Rough figures, taken from calculations and perturbed at random

1. rock-salt MgO, mobile interstitial Sn in charge state +4: approximate r2SCAN diffusion barrier (in all three dimensions) 2.97 eV
2. rhombohedral YOF, interstitially diffusing N, q = -3: approximate r2SCAN (remark: In r2SCAN a form with the displaced host atom further from the guest, or the host further rearranged, lies up to 0.5 eV below the lowest compact form; In r2SCAN the search met a form with two or more host atoms on other elements' sites, 1.3 eV under the path's top) activation energy for migration (within the (0 0 1) plane) 2.06 eV
3. TiC (Fm-3m), In_Ti bound to a nearest-neighbour Ti vacancy, rock-salt: approximate r2SCAN (remark: The search reached its limit of time before it had tried every likely hop, so a lower path is likelier than usual; The C atoms round a vacancy of Ti can bond to each other in many ways, of which a search meets only some) hopping barrier for long-range diffusion (in all three dimensions) 5.57 eV
4. ZnSe (F-43m), Ti migration by the interstitial mechanism, zinc-blende, charge +1, unpaired electrons: 3: approximate r2SCAN (remark: The search reached its limit of time before it had tried every likely hop, so a lower path is likelier than usual; If the spin changes on the way, to 1 unpaired electrons, the barrier in r2SCAN could be as low as 1.28 eV) hopping barrier for long-range diffusion (in all three dimensions) 1.43 eV
5. WC-type TaN, Cr_Ta–V_Ta complex: approximate r2SCAN kinetic barrier to long-range diffusion (within the (0 0 1) plane) 3.01 eV
6. BeO (P63mc), Li interstitial [+1], wurtzite: approximate HSE06 diffusion barrier (within the (0 0 1) plane) 1.44 eV
7. bixbyite In2O3, S_O + V_O complex in the +2 charge state: approximate r2SCAN migration enthalpy (in all three dimensions) 2.49 eV
8. Al2O3 (C2/m), Si migration by the vacancy mechanism, θ-phase, on Al's site, paired with a vacancy of Al, charge -2: approximate r2SCAN migration barrier (along [0 1 0]) 3.48 eV
9. bulk 2H-WSe2, Cu on interstitial sites, q = +1: approximate HSE06 migration barrier (within the (0 0 1) plane) 0.2 eV
10. ZrN (Fm-3m), Nb_Zr–V_Zr complex, rock-salt: approximate r2SCAN hopping barrier for long-range diffusion (in all three dimensions) 4.27 eV
11. TiO2 (P42/mnm), Si migration by the vacancy mechanism, rutile, on Ti's site, paired with a vacancy of Ti, charge -4: approximate HSE06 diffusion barrier (in all three dimensions) 1.49 eV
12. HfZrO4 (Pc), 0 state of Co atom at an interstitial site, ordered ferroelectric, unpaired electrons: 1: approximate HSE06 activation energy for migration (along [1 0 0]) 1.38 eV
13. zinc-blende ZnTe, Sc substituting Zn and migrating via a Zn vacancy in charge state -1: approximate r2SCAN migration enthalpy (in all three dimensions) 1.61 eV
14. C (Fd-3m), vacancy-assisted N on C sites (with V_C) in the -1 charge state, diamond-cubic, unpaired electrons: 2: approximate r2SCAN (remark: If the spin changes on the way, to 0 unpaired electrons, the barrier in r2SCAN could be as low as 5.76 eV; If the spin changes on the way, to 0 unpaired electrons, the barrier in HSE06 could be as low as 6.05 eV, or lower if opposite spins part) energy barrier for diffusion (excluding formation) (in all three dimensions) 6.85 eV
15. HfO2 (P21/c), Mg_Hf + V_Hf complex, q = -6, monoclinic: approximate r2SCAN (remark: The guest and the vacancy have formal charges of one sign, so they may repel, and be kept together only by the definition) energy barrier for diffusion (excluding formation) (along [0 0 1]) 2.66 eV
16. wurtzite AlN, Pd_int carrying total charge 0: approximate r2SCAN activation energy for migration (within the (0 0 1) plane) 0.89 eV